InSr2Zr2C3 [P63/mmc]
functional: ML-DFT-r2SCAN
elastic anisotropy index Aᵁ: 0.9

Ir5Sn4FeIn6La3 [I4/mmm]
functional: ML-DFT-r2SCAN
elastic anisotropy index Aᵁ: 0.16

Sc8Ga3Si3MoW [Pm]
functional: ML-DFT-r2SCAN
elastic anisotropy index Aᵁ: 0.8

V3SbO9 [Cc]
functional: ML-DFT-r2SCAN
elastic anisotropy index Aᵁ: 1.9